Estimated by a model fitted to DFT

We ran ML-estimated HSE06 on an extra, interstitial Co atom beside a Sr atom occupying a Hf site in HfO2 [Pca21] and found that its binding energy for E_F pinned at the host's own trapped hole's level is -0.16 eV.